Machine-learning estimates, not calculations

Within ML-predicted r2SCAN+rVV10, a tetragonal tin dioxide (100)/rhombohedral calcium stannate (10$\bar{1}$4) junction is found to have a separation work of 1.62 J m⁻². Within ML-predicted r2SCAN+rVV10, the nickel(111)/silicon carbide (11$\bar{2}$0) (4H type) interface (remark: this method failed its lab check) is found to have an ideal work of separation (W$_{sep}$) of 3.65 J m⁻². a cubic nickel disilicide (111)/orthorhombic barium zinc fluoride (010) junction was studied in ML-predicted r2SCAN+rVV10 (remark: this method failed a lab check: work of separation), where its separation work equals 0.42 J m⁻². Within ML-predicted r2SCAN+rVV10, the cerium(111)/fluorite-structured strontium fluoride (111) interface (remark: this method failed a lab check: a work of adhesion's change between two substrates) is found to have an ideal work of separation (W$_{sep}$) of 0.63 J m⁻². I4/mcm CuAl2(110) on Pm-3m BaZrO3(100) was studied in ML-predicted r2SCAN+rVV10 (remark: this method failed a lab check: work of separation), where its separation work equals 1.39 J m⁻². Pm-3n W(100) on I4/mmm CsAuCl3(001) was studied in ML-predicted r2SCAN+rVV10 (remark: this method failed a lab check: work of separation), where its separation work equals 0.66 J m⁻². Within ML-predicted r2SCAN+rVV10, Fd-3m ZrMo2(110) on Fm-3m AcH2(110) is found to have a separation work of 2.27 J m⁻². a cubic CoGa(110)/cubic nickel oxide (100) junction was studied in ML-predicted r2SCAN+rVV10 (remark: this method failed a lab check: work of separation), where its separation work equals 1.1 J m⁻². Within ML-predicted r2SCAN+rVV10, a cubic TaIr$_{3}$(111)/hexagonal magnesium(10$\bar{1}$0) junction is found to have a separation work of 3.05 J m⁻². Pnma TiSi(110) on P21/m HfS3(001) was studied in ML-predicted r2SCAN+rVV10 (remark: this method failed a lab check: work of separation), where its separation work equals 1.7 J m⁻². a cubic YPt$_{3}$(110)/rhombohedral Ba$_{2}$BiSbO$_{6}$(01$\bar{1}$2) junction was studied in ML-predicted r2SCAN+rVV10 (remark: this method failed a lab check: work of separation), where its separation work equals 1.66 J m⁻². Within ML-predicted r2SCAN+rVV10, a tetragonal Ti$_{5}$Si$_{4}$(100)/tetragonal Ti$_{4}$O$_{5}$(100) junction is found to have a separation work of 3.28 J m⁻².